Predictions of a model fitted to DFT for real and hypothetical materials

compound & symmetry & method & ordinary refractive index at 589 nm \\
\hline
AlLa$_3$AsS$_7$ & P6$_3$, #173 & ML-r²SCAN shifted to the HSE06 gap & 2.88 \\
SnMnLi2Cl6 & R3, No. 146 & ML-r²SCAN shifted to the HSE06 gap & 2.00 \\
KAuO & I4/mmm & ML-r²SCAN shifted to the HSE06 gap & 2.14 \\
Er$_2$Cs$_3$Br$_9$ & R$\bar{3}$c, #167 & ML-r²SCAN+rVV10 shifted to the HSE06 gap & 1.85 \\